Estimated by a model fitted to DFT

1. monoclinic Ta₂O₅(100)/orthorhombic Cu₂ZnSiS₄(010): ML-predicted r2SCAN+rVV10 separation work 0.42 J/m²
2. Fm-3m Pb(111) on P63/mmc TaS2(0001): ML-predicted r2SCAN+rVV10 separation work 0.92 J/m²
3. P21/c Pt5Se4(001) on Fm-3m Rb2Se(110): ML-predicted r2SCAN+rVV10 (remark: this method failed a lab check: work of separation) separation work 0.66 J/m²
4. MgCu2-type YPt₂(111)/hexagonal SrPd₅(112̄1): ML-predicted r2SCAN+rVV10 separation work 3.19 J/m²
5. CsCl-type TiRe(110)/half-Heusler TaRuSb(110): ML-predicted r2SCAN+rVV10 (remark: this method failed a lab check: work of separation) separation work 5.12 J/m²
6. Fm-3m Al(100) on Pm-3m NdB6(111): ML-predicted r2SCAN+rVV10 separation work 1.36 J/m²
7. cubic TaC(100)/rutile-type RuO₂(101): ML-predicted r2SCAN+rVV10 separation work 1.82 J/m²
8. P6/mmm NbAu2(10-10) on Pm-3m Ba3SnO(100): ML-predicted r2SCAN+rVV10 separation work 2.02 J/m²
9. orthorhombic AuSn₄(010)/orthorhombic LaRh(010): ML-predicted r2SCAN+rVV10 separation work 1.98 J/m²
10. P-6m2 NbN(10-10) on Cmc21 Si2N2O(100): ML-predicted r2SCAN+rVV10 (remark: this method failed a lab check: work of separation) separation work 1.3 J/m²
11. I4/mmm NbGa3(001) on Pnma CaTiO3(100): ML-predicted r2SCAN+rVV10 (remark: this method failed a lab check: work of separation) separation work 1 J/m²
12. D019 Ti₃Al(0001)/ferroelectric orthorhombic HfO₂(210): ML-predicted r2SCAN+rVV10 (remark: this method failed a lab check: work of separation) separation work 2.2 J/m²
13. trigonal GeO₂(101̄1)/antifluorite Na₂Te(110): ML-predicted r2SCAN+rVV10 separation work 1.23 J/m²
14. cubic CdS(110)/tetragonal Cu₂ZnSiTe₄(110): ML-predicted r2SCAN+rVV10 separation work 0.71 J/m²
15. orthorhombic RuB₂(001)/orthorhombic Sr₂Sn(001): ML-predicted r2SCAN+rVV10 (remark: this method failed a lab check: work of separation) separation work 2.24 J/m²
16. cubic FeNi₃(100)/cubic TiW(100) [bcc (100)]: ML-predicted r2SCAN+rVV10 separation work 4.79 J/m²